Machine-learning estimates, not calculations

formula & space group & system & functional & result \\
\hline
Cu2O & Pn-3m, no. 224 & La-on-Cu substitution paired with a K interstitial & surrogate HSE06 & binding energy (positive if they attract) (Fermi level at mid-gap) -0.63 eV \\
GaSb-I & - & I-on-Sb substitution paired with a Mg-on-Ga substitution & ML-predicted HSE06 & binding energy (positive if they attract) (I_Sb(+2) + Mg_Ga(-1) → I_Sb–Mg_Ga(+1)) 0.85 eV \\
wurtzite ZnO & - & Al-on-Zn substitution paired with a Te-on-O substitution & ML-predicted HSE06 & binding energy (positive if they attract) (Al_Zn(+1) + Te_O(0) → Al_Zn–Te_O(+1)) -0.04 eV \\
diamond-cubic Ge & Fd-3m, no. 227 & Te on a lattice site paired with a Cl interstitial & estimated HSE06 & binding energy (positive if they attract) (Te_Ge(+2) + Cl_i(0) → Te_Ge–Cl_i(+2)) 0.08 eV \\
3C-SiC & - & Al-on-Si substitution paired with a Be-on-Si substitution & estimated HSE06 & binding energy (positive if they attract) (Fermi level at the conduction band's bottom) -1.03 eV \\
m-ZrO2 & - & Li-on-Zr substitution paired with a Zn-on-Zr substitution & estimated HSE06 & binding energy (positive if they attract) (Li_Zr(+1) + Zn_Zr(0) → Li_Zr–Zn_Zr(+1)) 1.17 eV \\
monoclinic HfO2 & P21/c, no. 14 & Y-on-Hf substitution paired with a N interstitial & ML-HSE06 & binding energy (positive if they attract) (Y_Hf(-1) + N_i(-3) → Y_Hf–N_i(-4)) -0.35 eV \\
c-In2O3 & - & Y-on-In substitution paired with a missing In atom & ML-estimated HSE06 & binding energy (positive if they attract) (Fermi level at the host's own trapped hole's level) 0.37 eV \\
C & Fd-3m, no. 227 & Sn on a lattice site paired with W on a lattice site & ML-HSE06 & binding energy (positive if they attract) (Sn_C(0) + W_C(-1) → Sn_C–W_C(-1)) 0.66 eV \\
ordered Hf0.5Zr0.5O2 & Pc, no. 7 & Mg-on-Zr substitution paired with a Se-on-O substitution, ordered mixed crystal & ML-HSE06 & binding energy (positive if they attract) (between neutral defects) 3.18 eV \\
theta-Al2O3 & - & Mn-on-Al substitution paired with a K interstitial & surrogate HSE06 & binding energy (positive if they attract) (Mn_Al(+1) + K_i(+1) → Mn_Al–K_i(+2)) -0.35 eV \\
wurtzite AlN & P63mc, no. 186 & Mg-on-Al substitution paired with a Sn-on-Al substitution & ML-predicted HSE06 & binding energy (positive if they attract) (Fermi level at the valence band's top) 0.11 eV \\
CuAu-I ordered In0.5Ga0.5As & - & Sb-on-In substitution paired with a Zr-on-Ga substitution, ordered mixed crystal & ML-predicted HSE06 & binding energy (positive if they attract) (Sb_In(+2) + Zr_Ga(+1) + 2 e⁻ → Sb_In–Zr_Ga(+1)) -0.31 eV \\
zinc blende GaAs & F-43m, no. 216 & As-on-Ga antisite defect paired with a Ti-on-Ga substitution & ML-predicted HSE06 & binding energy (positive if they attract) (As_Ga(+1) + Ti_Ga(+1) → As_Ga–Ti_Ga(+2)) -0.11 eV \\
h-BN & P63/mmc & interstitial Cu next to interstitial Ni & ML-estimated HSE06 & binding energy (positive if they attract) (Fermi level at the valence band's top) -1.92 eV \\
α-quartz GeO2 & P3121, no. 152 & Ag-on-Ge substitution paired with a Li-on-Ge substitution & ML-HSE06 & binding energy (positive if they attract) (between neutral defects) 2.98 eV \\
hafnon (HfSiO4) & - & C-on-O substitution paired with a P-on-Si substitution & estimated HSE06 & binding energy (positive if they attract) (C_O(-2) + P_Si(-1) → C_O–P_Si(-3)) 0.34 eV \\
zinc blende Si0.5Ge0.5 & - & P-on-Si substitution paired with a Cu interstitial, ordered mixed crystal & ML-HSE06 & binding energy (positive if they attract) (P_Si(+1) + Cu_i(-1) → P_Si–Cu_i(0)) 0.61 eV \\
rhombohedral perovskite LaAlO3 & - & In-on-Al substitution paired with a Sr-on-Al substitution & surrogate HSE06 & binding energy (positive if they attract) (between neutral defects) 0 eV \\
InGaZnO4 & P2/m, no. 10 & Y-on-In substitution paired with a missing Zn atom, ordered mixed crystal & ML-predicted HSE06 & binding energy (positive if they attract) (Fermi level at mid-gap) 0.1 eV \\
β-Si3N4 & - & Na-on-Si substitution paired with a Na-on-Si substitution & ML-HSE06 & binding energy (positive if they attract) (Na_Si(-2) + Na_Si(-2) → Na_Si–Na_Si(-4)) -0.61 eV \\
diamond cubic Si & Fd-3m, no. 227 & In on a lattice site paired with Mg on a lattice site & surrogate HSE06 & binding energy (positive if they attract) (In_Si(0) + Mg_Si(+1) → In_Si–Mg_Si(+1)) 1.64 eV \\
MgO & Fm-3m & Ge on Mg's site next to a vacancy of O & surrogate HSE06 & binding energy (positive if they attract) (Ge_Mg(+2) + v_O(+1) → Ge_Mg–v_O(+3)) -0.63 eV \\
wurtzite GaN & P63mc, no. 186 & Ag-on-Ga substitution paired with a P-on-N substitution & surrogate HSE06 & binding energy (positive if they attract) (Ag_Ga(+1) + P_N(+1) + h⁺ → Ag_Ga–P_N(+3)) 2.34 eV \\
zinc blende InP & F-43m, no. 216 & Mo-on-In substitution paired with a Nb-on-In substitution & ML-estimated HSE06 & binding energy (positive if they attract) (between neutral defects) 0.36 eV \\
rutile SnO2 & P42/mnm, no. 136 & P-on-O substitution paired with a Sb-on-Sn substitution & ML-estimated HSE06 & binding energy (positive if they attract) (between neutral defects) 1.38 eV \\
rutile TiO2 & P42/mnm, no. 136 & Cl-on-O substitution paired with a Cr interstitial & estimated HSE06 & binding energy (positive if they attract) (Cl_O(+1) + Cr_i(+3) → Cl_O–Cr_i(+4)) -0.15 eV \\
monoclinic Ga2O3 & - & Na-on-Ga substitution paired with a missing Ga atom & ML-estimated HSE06 & binding energy (positive if they attract) (between neutral defects) 2.35 eV \\
zinc-blende GaP & F-43m & interstitial Cu next to interstitial Cu & ML-predicted HSE06 & binding energy (positive if they attract) (Cu_i(-1) + Cu_i(+1) → Cu_i–Cu_i(0)) 1.04 eV \\
cubic Y2O3 & - & F-on-O substitution paired with a Te-on-O substitution & estimated HSE06 & binding energy (positive if they attract) (F_O(-1) + Te_O(0) → F_O–Te_O(-1)) 1.06 eV \\
ZrSiO4 & I41/amd, no. 141 & Al-on-Si substitution paired with a Ca-on-Si substitution & estimated HSE06 & binding energy (positive if they attract) (Al_Si(-1) + Ca_Si(-2) → Al_Si–Ca_Si(-3)) -0.65 eV \\
wurtzite BeO & - & Cl-on-O substitution paired with a Fe-on-Be substitution & estimated HSE06 & binding energy (positive if they attract) (Cl_O(+1) + Fe_Be(0) → Cl_O–Fe_Be(+1)) 0.49 eV \\